* AlScSe3 in No. 62, As-for-Se substitution (AsSe): ML-r2SCAN+rVV10 with HSE06 band edges (remark: further charges may be stable) transition level above valence band (0/-1) 0.96 eV
* MgZnTeSe in R3m, Li on Mg's site: ML-r2SCAN+rVV10 with HSE06 band edges (remark: further charges may be stable) transition level above valence band (0/-1) 0.17 eV
* Li4GeO4 in Cmcm, Ni on Li's site: ML-r2SCAN with HSE06 band edges (remark: further charges may be stable) transition level above valence band (0/-1) 5.42 eV
* C$_9$H$_7$FO$_2$S in P-1, missing sulfur atom: ML-r2SCAN with HSE06 band edges (remark: further charges may be stable) transition level above valence band (0/-1) 3.75 eV